K(110) on LaScO3(100) (orthorhombic perovskite structure) was studied in ML-r²SCAN+rVV10 with HSE06 band edges, where its n-SBH equals 1.42 eV.

Within ML-r²SCAN+rVV10 with HSE06 band edges, Au(001) on ScN(001) (rock salt structure) is found to have an n-SBH of 0.15 eV.

the Hf(0001)/SrF2(110) interface was studied in ML-r²SCAN+rVV10 with HSE06 band edges, where its n-SBH equals 2.34 eV.

Within ML-r²SCAN+rVV10 with HSE06 band edges, the Ru(0001)/NaTaO3(010) interface is found to have an n-SBH of 0.47 eV.

Within ML-r²SCAN+rVV10 with HSE06 band edges, the CuZn(110)/V2O5(001) interface is found to have an n-SBH of 0.48 eV.

Within ML-r²SCAN+rVV10 with HSE06 band edges, the RuAl(110)/quartz-type GeO2(0001) interface is found to have an n-SBH of 0.49 eV.

Within ML-r²SCAN+rVV10 with HSE06 band edges, the Ta(110)/ZnO(10−10) interface is found to have an n-SBH of -0.27 eV.

Within ML-r²SCAN+rVV10 with HSE06 band edges, the Pb(001)/YF3(010) interface is found to have an n-SBH of 3.46 eV.

Within ML-r²SCAN+rVV10 with HSE06 band edges, Cu(111) on CdF2(111) (fluorite structure) is found to have an n-SBH of 0.60 eV.

W(110) on NaTaO3(120) (orthorhombic perovskite structure) was studied in ML-r²SCAN+rVV10 with HSE06 band edges, where its n-SBH equals 0.12 eV.

Within ML-r²SCAN+rVV10 with HSE06 band edges, the Co(0001)/LiTaO3(10−10) interface is found to have an n-SBH of 1.44 eV.

Within ML-r²SCAN+rVV10 with HSE06 band edges, the Os(0001)/LiF(001) interface is found to have an n-SBH of 6.63 eV.